At the ML-r2SCAN level, La3F2In4 (P-6) shows a volume-specific absorption cross-section σ_abs/V of a small sphere in H₂O (400–700 nm) of 17 μm²/μm³. At the ML-r2SCAN level, InSn2Te2Pd12Au5 (Pmmm) shows a volume-specific absorption cross-section σ_abs/V of a small sphere in H₂O (400–700 nm) of 19 μm²/μm³. According to ML-r2SCAN, Zn2InRh2NiLi3 (Amm2) has a volume-specific absorption cross-section σ_abs/V of a small sphere in H₂O (400–700 nm) of 20 μm²/μm³. At the ML-r2SCAN level, Pt2Sb (P4/nmm) shows a volume-specific absorption cross-section σ_abs/V of a small sphere in H₂O (400–700 nm) of 14 μm²/μm³. According to ML-r2SCAN, Zr2VCu (P4/mmm) has a volume-specific absorption cross-section σ_abs/V of a small sphere in H₂O (400–700 nm) of 15 μm²/μm³. According to ML-r2SCAN, PdRu2Y3 (P4/mmm) has a volume-specific absorption cross-section σ_abs/V of a small sphere in H₂O (400–700 nm) of 20 μm²/μm³. According to ML-r2SCAN, Sc2U2TeAsP2 (Pm) has a volume-specific absorption cross-section σ_abs/V of a small sphere in H₂O (400–700 nm) of 11 μm²/μm³. At the ML-r2SCAN level, Mn3Ni2Cu3 (P-62m) shows a volume-specific absorption cross-section σ_abs/V of a small sphere in H₂O (400–700 nm) of 15 μm²/μm³.